Estimates for ideal, clean interfaces

| Formula | Functional | Remark | Result |
|---|---|---|---|
| Mg(0001) on N-ended TaN(11−21) (ε-TaN structure) | estimated r2SCAN+rVV10 | this method has passed no lab check, and failed one on pairs that react | work of interfacial separation per unit area 2.22 J/m^2 |
| PdCoO₂ (011̄5) (R3̄m) on a CdS (112̄0) (P6₃mc) substrate | estimated r2SCAN+rVV10 | this method failed a lab check: work of separation | interface separation energy 1.34 J/m^2 |
| NbRh₃ (110) (Pm3̄m) on a Ti₈Se₃ (001) (C2/m) substrate | estimated r2SCAN+rVV10 | - | interface separation energy 4.25 J/m^2 |
| NaHF₂ (011̄2) (R3̄m) on a PbBr₂ (001) (Pnma) substrate | estimated r2SCAN+rVV10 | - | interface separation energy 0.28 J/m^2 |
| Fd-3m LiZn(110) on I4/mcm Mo5Si3(101) | estimated r2SCAN+rVV10 | - | interface separation energy 2.73 J/m^2 |
| Ta₃B₂ (110) (P4/mbm) on an YCu₅ (0001) (P6/mmm) substrate | estimated r2SCAN+rVV10 | - | interface separation energy 3.96 J/m^2 |
| film of CuPd (110) on SnO₂ (110) | estimated r2SCAN+rVV10 | this method failed a lab check: a work of adhesion's change between two substrates | work of interfacial separation per unit area 1.64 J/m^2 |
| LaMg₃ (110) (Fm3̄m) on a MnGa (001) (P4/mmm) substrate | estimated r2SCAN+rVV10 | - | interface separation energy 2.46 J/m^2 |
| film of Au (111) on CaZrO₃ (001) | estimated r2SCAN+rVV10 | this method failed a lab check: a work of adhesion's change between two substrates | work of interfacial separation per unit area 0.86 J/m^2 |
| NbP (101) (I4₁md) on a Ho (0001) (P6₃/mmc) substrate | estimated r2SCAN+rVV10 | - | interface separation energy 3.99 J/m^2 |
| MoO₂ (101̄) (P2₁/c) on a BaSnF₆ (011̄2) (R3̄) substrate | estimated r2SCAN+rVV10 | this method failed a lab check: work of separation | interface separation energy 0.72 J/m^2 |
| I-42d CuAlS2(101) on P42/mnm SnO2(110) | estimated r2SCAN+rVV10 | - | interface separation energy 0.84 J/m^2 |
| Ti₅Al₂C₃ (0001) (R3̄m) on an YAg (111) (Pm3̄m) substrate | estimated r2SCAN+rVV10 | - | interface separation energy 3.01 J/m^2 |
| W (100) (Im3̄m) on a TlBr (110) (Pm3̄m) substrate | estimated r2SCAN+rVV10 | this method failed a lab check: work of separation | interface separation energy 1.5 J/m^2 |
| Ti₃Ge (101) (I4̄) on a Zn₂PN₃ (100) (Cmc2₁) substrate | estimated r2SCAN+rVV10 | this method failed a lab check: work of separation | interface separation energy 3.04 J/m^2 |
| SrTl (100) (Pm3̄m) on a LaLuO₃ (100) (Pnma) substrate | estimated r2SCAN+rVV10 | this method failed a lab check: work of separation | interface separation energy 1 J/m^2 |
| Nb₄O₅ (201) (P4₂/nmc) on an In (101) (I4/mmm) substrate | estimated r2SCAN+rVV10 | - | interface separation energy 1.29 J/m^2 |
| Pt (100) (Fm3̄m) on a NdPt₂ (100) (Fd3̄m) substrate | estimated r2SCAN+rVV10 | - | interface separation energy 4.28 J/m^2 |
| Rb₂O (111) (Fm3̄m) on a KErS₂ (0001) (R3̄m) substrate | estimated r2SCAN+rVV10 | - | interface separation energy 0.59 J/m^2 |
| FePt (001) (P4/mmm) on an AgGaSe₂ (110) (I4̄2d) substrate | estimated r2SCAN+rVV10 | this method failed a lab check: work of separation | interface separation energy 2.27 J/m^2 |
| Pm-3m LuMg(110) on R-3m MgB9N(10-11) | estimated r2SCAN+rVV10 | this method failed a lab check: work of separation | interface separation energy 3.5 J/m^2 |
| Sb (0001) (R3̄m) on a BaO (100) (Fm3̄m) substrate | estimated r2SCAN+rVV10 | this method failed a lab check: work of separation | interface separation energy 0.36 J/m^2 |
| film of Cu (001) on KTaO₃ (110) | estimated r2SCAN+rVV10 | this method failed a lab check: a work of adhesion's change between two substrates | work of interfacial separation per unit area 0.93 J/m^2 |
| RhSi (111) (P2₁3) on an Yb (111) (Fm3̄m) substrate | estimated r2SCAN+rVV10 | - | interface separation energy 3.58 J/m^2 |